Output of a DFT surrogate for materials that may not exist (not first-principles results)

According to ML-PBEsol, AlSr in P4/mmm, No. 123 has a bulk modulus B_0 of 31.9 GPa. According to ML-r²SCAN, SrCu3Si in P4/nmm, No. 129 has a bulk modulus B_0 of 79 GPa. At the ML-r²SCAN level, HfGeNbN4 in C2/c, No. 15 shows a bulk modulus B_0 of 191 GPa. At the ML-r²SCAN level, Au7TlI12 in R-3, No. 148 shows a bulk modulus B_0 of 10.6 GPa. According to ML-r²SCAN, NbZn3Fe3Co19B in Pnma, No. 62 has a bulk modulus B_0 of 185 GPa. At the ML-r²SCAN level, Ti2V6GaGe3B2Ru3 in P4/mmm shows a bulk modulus B_0 of 201 GPa. At the ML-r2SCAN+rVV10 level, Zr3Zn in Pm-3m, No. 221 shows a bulk modulus B_0 of 103 GPa. According to ML-r2SCAN+rVV10, PdIrSe6 in P-1 has a bulk modulus B_0 of 43.5 GPa.